All values below are estimates from a machine-learned model of what the named method would give, not calculations or measurements. Some random noise has been added.

With exchange and correlation described by ML-predicted HSE06, the complex binding energy (neutral defects, > 0 is attractive) for the Fe interstitial adjacent to the Li interstitial in cubic scandium oxide (Ia3̄) is 0.0 eV.
In this work, the pairing energy (neutral pair from neutral constituents, energy cost of separating the pair) for the Va_O-H_i complex in α-quartz GeO2 (P3121) at the ML-predicted HSE06 level is about 2.4 eV.
The binding energy (neutral pair from neutral constituents, energy released on pairing) that ML-predicted HSE06 assigns to the Cu_Al–Sc_La pair in rhombohedral lanthanum aluminate (R-3c) is 0.4 eV.
For Ge on Be's site next to Nb on Be's site in wurtzite BeO (P63mc), the E_bind (energy cost of separating the pair) for neutral pair from neutral constituents at the ML-predicted HSE06 level of theory is -0.1 eV.
Method: ML-predicted HSE06; property: association energy (positive if bound) for neutral pair from neutral constituents; structure: an Ag-for-Ga substitution neighboring a Ru-for-Ga substitution in wurtzite GaN; value: 1.3 eV.
ML-predicted HSE06 binding energy (positive if they attract) (between neutral defects) for the Pt-Cr pair (Pt_B–Cr_i) in BN (boron nitride) (F-43m, No. 216): 1.26 eV.
This section concerns In on Si's site next to In on Si's site in HfSiO4 (I41/amd), whose binding energy (positive if they attract) (between neutral defects) in ML-predicted HSE06 is 0.5 eV.
Our ML-predicted HSE06 estimate of the binding energy (positive if they attract) (between neutral defects) for the La–O complex (La_Mo–O_S) in 2H-molybdenum disulfide (P6_3/mmc, hexagonal) is 1.3 eV.
We report the ML-predicted HSE06 binding energy Eb (> 0 is attractive) for neutral pair from neutral constituents for the Zn vacancy complexed with Si incorporated on the In sublattice (V_Zn–Si_In) in indium gallium zinc oxide (P2/m, ordered arrangement of the alloy atoms) as about 2.51 eV.
Using ML-predicted HSE06, we find that the binding energy (positive if they attract) (between neutral defects) for Ag on Si's site next to Ru on Si's site in HfSiO4 (I41/amd) is 1.16 eV.
